Q: What does ML-r²SCAN give for the (011) surface plane of BeSiTeSe2 (#62)?
A: The ionization potential is 5.58 eV.

Task: estimate the ML-r²SCAN+rVV10 result for the (201) surface plane of Cs4(NH2)2S (#127).
Answer: ionization potential 2.34 eV

Task: estimate the ML-r²SCAN+rVV10 result for the (0001) surface plane of CaAl2Se4 (#166).
Answer: ionization potential 5.24 eV

Q: What does ML-r²SCAN+rVV10 give for the (010) surface plane of MgAlSbTe (#31)?
A: The ionization potential is 5.13 eV.

Task: estimate the ML-r²SCAN+rVV10 result for the (100) surface plane of Na3InBr2 (#14).
Answer: ionization potential 3.60 eV

Q: What does ML-r²SCAN give for the (0001) surface plane of ordered MgSn0.5Ge0.5P2 (#149)?
A: The ionization potential is 4.89 eV.

Q: What does ML-r²SCAN give for the (015) surface plane of Ga2TiO5 (#62)?
A: The ionization potential is 7.41 eV.

Q: What does ML-r²SCAN give for the (001) surface of Cs3LiGe2Si2 (C2)?
A: The ionization potential is 2.10 eV.

Task: estimate the ML-r²SCAN+rVV10 result for the (114) surface plane of Li5SbTe (#109).
Answer: ionization potential 3.96 eV

Task: estimate the ML-r²SCAN+rVV10 result for the (010) surface plane of Cd2Hg2SO3 (#10).
Answer: ionization potential 5.57 eV

Task: estimate the ML-r²SCAN+rVV10 result for the (0001) surface of TlHoTe2 (R-3m) (remark: 4f levels left out).
Answer: ionization potential 3.75 eV

Task: estimate the ML-r²SCAN result for the (100) surface plane of NdYScClO4 (#3) (remark: 4f levels left out).
Answer: ionization potential 6.47 eV